Surrogate-model predictions

estimated HSE06 gives the Se_O-W_Hf pair in monoclinic HfO2 (remark: shallow levels aren't counted) an energy of the +4/+2 transition above the valence band top of 1.24 eV.
ML-HSE06 predicts that the 1NN complex of Cl substituting for O with the W-on-Al substitution in corundum (Al2O3) (remark: shallow levels aren't counted) has a +2/+1 level relative to the VBM of 4.58 eV.
surrogate HSE06 predicts that W occupying one Zr site and the Sn-on-Zr substitution side by side in monoclinic ZrO2 (remark: shallow levels aren't counted) has a +1/0 level, VBM-referenced of 3.57 eV.
estimated HSE06 predicts that a P atom occupying an O site paired with a Na atom at an interstitial site in quartz (SiO2) (space group P3221) (remark: shallow levels aren't counted) has a +3/+2 thermodynamic level (from VBM) of 0.57 eV.
estimated HSE06 predicts that substitutional As on the Si sublattice paired with a Cr_i interstitial in 4H-SiC (space group P63mc) (remark: shallow levels aren't counted) has a location of ε(+1/0) above the valence band edge of 2.47 eV.
ML-HSE06 predicts that the Au_Si-K_i complex in silicon (remark: shallow levels aren't counted) has a thermodynamic charge transition level (+1/0) from the valence band of 0.27 eV.
ML-predicted HSE06 gives interstitial H adjacent to Si substituting for O in Hf0.5Zr0.5O2 in hafnia's polar orthorhombic form, with Hf and Zr in alternate (001) planes (remark: shallow levels aren't counted) a location of ε(+5/+3) above the valence band edge of 2.54 eV.
surrogate HSE06 gives Na on the C sublattice as a nearest neighbour of the S_C substitutional defect in diamond (remark: shallow levels aren't counted) a (+1/0) level measured from the valence band maximum of 2.04 eV.